Estimated by a model fitted to DFT

{"compound": "α-Al2O3", "system": "iron at an aluminum site next to a Sb_Al substitution", "method": "surrogate HSE06", "remark": "shallow levels aren't counted", "-2/-3 thermodynamic level (from VBM) [eV]": 7.22}
{"compound": "monoclinic HfO2", "space_group": "P21/c", "system": "lutetium on the hafnium site paired with selenium on the oxygen site", "method": "ML-estimated HSE06", "remark": "shallow levels aren't counted", "energy of the +3/+1 transition above the valence band top [eV]": 1.41}
{"compound": "silicon", "system": "Cl at an interstitial site and an extra Cr atom between lattice sites side by side", "method": "ML-estimated HSE06", "remark": "shallow levels aren't counted", "thermodynamic charge transition level (+2/+1) from the valence band [eV]": 0.28}